Task: estimate the ML-r2SCAN, quasi-harmonic to first order result for cubic LuCu<sub>11</sub> (#221).
Answer: mean linear thermal expansion coefficient at 300 K from r2SCAN 15 10⁻⁶/K

Q: What does ML-r2SCAN meta-GGA give for the (103) facet of tetragonal Os<sub>3</sub>PtAu<sub>4</sub> (#123)?
A: The γ<sub>surf</sub> is 1.4 J m-2.

Task: estimate the ML-r2SCAN meta-GGA result for WB<sub>2</sub>/CdTe (001).
Answer: interfacial energy 1.8 J m-2

Q: What does ML-r2SCAN meta-GGA give for Sc2SiO5 (Fd-3)?
A: The ε(0) is 14.

Q: What does ML-r2SCAN meta-GGA give for dilute-limit Ir incorporation in cubic Mn (#213)?
A: The solution energy E<sub>sol</sub> (elemental solute reference) is -1.1 eV.

Q: What does ML-r2SCAN with HSE06 band edges give for V<sub>Au</sub> in orthorhombic AuSbS (#29) (in the growth that favours it most) (remark: further charges may be stable)?
A: The formation energy ΔE<sub>f</sub> with the Fermi level at the center of the bandgap is 1.0 eV.

Task: estimate the ML model of a learned potential result for amorphous Si<sub>0.56</sub>La<sub>0.37</sub>Y<sub>0.07</sub>O<sub>x</sub>N<sub>y</sub> (N/(N+O) = 0.21).
Answer: density 4.4 g cm⁻³

Task: estimate the ML-r2SCAN meta-GGA result for orthorhombic Cs<sub>4</sub>Sr<sub>9</sub>Zr<sub>2</sub>Sb<sub>10</sub> (#62).
Answer: heat of formation -1.0 eV per atom

Task: estimate the ML-PBEsol with spin–orbit coupling result for trigonal AlSnSe<sub>2</sub> (#164).
Answer: intrinsic resistivity at 300 K 38 micro-ohm cm

Task: estimate the ML-r2SCAN+rVV10 result for the single-layer MoSe<sub>2</sub>/CoSi<sub>2</sub> (110) interface.
Answer: unrelaxed W<sub>sep</sub> 0.7 J m-2

Q: What does ML-r2SCAN+rVV10 give for SiO<sub>2</sub> (111) (α-cristobalite type) with a K (110) overlayer (remark: this method failed a lab check)?
A: The interfacial cleavage energy is 0.9 J m-2.

Q: What does ML-r2SCAN+rVV10 with HSE06 band edges give for Ge<sub>Si</sub> in tetragonal Cd<sub>2</sub>GeSiP<sub>4</sub> (#82) (in the growth that favours it most) (remark: further charges may be stable)?
A: The formation energy ΔE<sub>f</sub> with the Fermi level at the center of the bandgap is 0.0 eV.